Q: What does ML-r2SCAN+rVV10 with HSE06 band edges give for a Li(110) coating on Ta2O5(110) (B-type pentoxide type)?
A: The electron barrier is 0.51 eV.

Q: What does ML-HSE06 hybrid DFT give for the (100) face of Ba2Ge3O8 (P21) (from the bulk band edges)?
A: The ionization energy is 7.41 eV.

Q: What does ML-r2SCAN+rVV10, quasi-harmonic to first order give for Y5GaBi2 (Pnma)?
A: The mean linear thermal expansion at 300 K by r2SCAN is 11.4 10⁻⁶/K.

Q: What does ML-r2SCAN meta-GGA give for Ba3ZrO5 (Immm)?
A: The hole mass is 1.83 m_e.

Task: estimate the ML-r2SCAN meta-GGA result for a-Al2O3 covered by largely disordered IrRu (remark: a learned potential made the glass).
Answer: unrelaxed work of separation 1.58 J/m²

Q: What does ML-r2SCAN meta-GGA give for the (150) surface of TiNb2Mo (Immm)?
A: The surface energy is 2.51 J/m2.

Q: What does ML-r2SCAN meta-GGA give for the (101) face of Tm(SeO3)Cl (Pnma) (from the bulk band edges) (remark: 4f levels left out)?
A: The ionization energy is 8.10 eV.

Task: estimate the ML-DD-r2SCANH with spin-orbit coupling result for K2MgZrSe3O (Cm).
Answer: estimated band gap 2.88 eV

Task: estimate the ML-r2SCAN with HSE06 band edges result for an oxygen interstitial (O_i) in calcium tellurate (I-43m) (remark: further charges may be stable).
Answer: transition level above valence band (+1/0) 1.78 eV

Q: What does ML-r2SCAN meta-GGA give for the (001) face of ScMg2Pt (Cmcm)?
A: The work function is 3.36 eV.

Task: estimate the ML-r2SCAN meta-GGA result for LiUO2(TaO4) (Pna21).
Answer: estimated band gap 2.36 eV

Task: estimate the ML-HSE06 + SOC result for the interface of In0.75Ga0.25As0.25Sb0.75 with MgSeTe (25% Te), coherently strained to (001)-oriented Zn0.375Cd0.625Se (remark: this method failed a lab check).
Answer: hole barrier from the first layer into the second 1.98 eV